Task: estimate the ML-r2SCAN result for the (110) surface of CoRuRh2 (P4/mmm).
Answer: vacuum work function 4.7 eV

Q: What does ML-r2SCAN give for the (10-10) face of TiIrP (P63mc)?
A: The vacuum work function is 4.4 eV.